crystal	symmetry	system	functional	result
hexagonal AgC6Nb3SbTh3(10-10) surface	P6_3/mmc, #194	-	ML-RPBE	DFT-RPBE OH adsorption energy -1.62 eV
tetragonal IrTa2Ti(102) surface	P4_2/mmc, #131	-	an ML model of the study of adsorption in HSE06 (starting from r2SCAN+rVV10's structures)	energy of adsorption of CO from the Heyd–Scuseria–Ernzerhof (HSE06) functional -2.98 eV
Hf2BiP	R3m	(11-20) surface	ML-RPBE	DFT-RPBE CO adsorption energy -1.73 eV
Rh(221) surface	-	-	an ML model of the study of adsorption in HSE06+D4 (starting from r2SCAN's structures)	HSE06-D4 adsorption energy of CO -2.41 eV
rhombohedral Al4Cu2Fe(0001) surface	R-3m, #166	-	ML-RPBE	adsorption energy of atomic sulfur at the GGA-RPBE level -1.19 eV
hexagonal InLi4Lu4Pt(10-10) surface	P6_3/mmc, #194	-	an ML model of the study of adsorption in HSE06+D4 (starting from r2SCAN's structures)	HSE06-D4 adsorption energy of CO -2.59 eV
cubic AlRh3(111) surface	Pm-3m, #221	-	ML-RPBE	adsorption energy of atomic nitrogen at the GGA-RPBE level -0.10 eV
tetragonal Au3Ni5Rh10(113) surface	P4/mmm, #123	-	ML-RPBE	adsorption energy of atomic hydrogen at the GGA-RPBE level -0.42 eV
tetragonal Mn10Nb2TaW2(110) surface	I4/mmm, #139	-	ML-RPBE	adsorption energy of atomic hydrogen at the GGA-RPBE level -0.76 eV
hexagonal Co6MoW(10-10) surface	P-6m2, #187	-	ML-DFT (r2SCAN)	Ead of H using r²SCAN -0.84 eV
tetragonal AsPd4Sb3Ti4(100) surface	P4/mbm, #127	-	ML-RPBE	adsorption energy of atomic hydrogen at the GGA-RPBE level -0.28 eV
La3Mg3Ge2	C2/m	(100) surface	ML-RPBE	adsorption energy of atomic sulfur at the GGA-RPBE level -3.13 eV
tetragonal GeHo2Pd2(201) surface	P4/mbm, #127	-	an ML model of the study of adsorption in HSE06 (starting from r2SCAN's structures)	energy of adsorption of OH from the Heyd–Scuseria–Ernzerhof (HSE06) functional -1.71 eV
HfTiC2	Fm-3m	(100) surface	an ML model of the study of adsorption in HSE06+D4 (starting from r2SCAN's structures)	HSE06-D4 Ead of S -1.42 eV
Ca2Ni3O8	P4332	(110) surface	an ML model of the study of adsorption in HSE06+D4 (starting from r2SCAN's structures)	HSE06-D4 adsorption energy of CO -1.82 eV
Cs8Li4Al4SbAs7	C2/c	(11-1) surface	an ML model of the study of adsorption in HSE06+D4 (starting from r2SCAN+rVV10's structures)	HSE06-D4 Ead of O -0.51 eV
tetragonal BiO4Ta(101) surface	I4_1/amd, #141	-	an ML model of the study of adsorption in HSE06 (starting from r2SCAN's structures)	HSE06 adsorption energy of H 0.88 eV
hexagonal CGeTi2(10-12) surface	P6_3/mmc, #194	-	ML-DFT (r2SCAN)	Ead of F using r²SCAN -2.82 eV
trigonal Ag2CdGeSe4(0001) surface	P-31m, #162	-	an ML model of the study of adsorption in HSE06+D4 (starting from r2SCAN+rVV10's structures)	HSE06-D4 Ead of S 0.94 eV
cubic FeMnSi(110) surface	F-43m, #216	-	ML-RPBE	adsorption energy of atomic hydrogen at the GGA-RPBE level -0.58 eV
LiMnAlO4	Imma	(121) surface	an ML model of the study of adsorption in HSE06+D4 (starting from r2SCAN's structures)	HSE06-D4 Ead of S -0.32 eV
trigonal AlCeGe2La3Pd2(20-21) surface	P-3m1, #164	-	ML-RPBE	adsorption energy of atomic carbon at the GGA-RPBE level 2.02 eV
tetragonal Re5SiY(001) surface	P4/mmm, #123	-	ML-RPBE	DFT-RPBE CO adsorption energy -1.85 eV
orthorhombic AlMn3Sn2(100) surface	Cmmm, #65	-	ML-RPBE	adsorption energy of atomic oxygen at the GGA-RPBE level -0.95 eV